Task: estimate the ML-r²SCAN result for Sr3CaSc2MgSn5O18 (10-1) in P21/m.
Answer: VBM depth below vacuum 5.53 eV

Task: estimate the ML-r²SCAN result for Na3LiSn3I9Cl (011) in P-1.
Answer: VBM depth below vacuum 5.95 eV

Task: estimate the ML-r2SCAN+rVV10 result for ordered Sn0.125Ge0.875Te (111) in Fm-3m.
Answer: VBM depth below vacuum 4.47 eV

Task: estimate the ML-r²SCAN result for the (101) surface of LuNb3O9 in P21/m.
Answer: VBM depth below vacuum 7.32 eV

Q: What does ML-r2SCAN+U give for C4H12Cu3Mo2N2O10 (001) in P-1?
A: The VBM depth below vacuum is 5.84 eV.

Task: estimate the ML-r2SCAN+rVV10 result for Ca4AgAsSe2 (100) in I4/mmm.
Answer: VBM depth below vacuum 3.79 eV

Q: What does ML-r2SCAN+rVV10 give for ordered MgTe0.2Se0.8 (11-20) in P3m1?
A: The VBM depth below vacuum is 5.72 eV.

Task: estimate the ML-r²SCAN result for maricite-type NaFePO4 (100).
Answer: VBM depth below vacuum 3.10 eV